Estimates from a network trained on simulations for real and hypothetical materials

With ML-r2SCAN+rVV10, we obtain for ThOTe(001) [P4/nmm] covered by TiTe2(0001) [P-3m1] (remark: this method failed a lab check) a work of interfacial separation of 0.3 J m-2.
Calculations on Fm-3m ThSe(100) on Pnma NiSi(001) with ML-r2SCAN+rVV10 (remark: this method failed a lab check) yield a work of interfacial separation of 2.1 J m-2.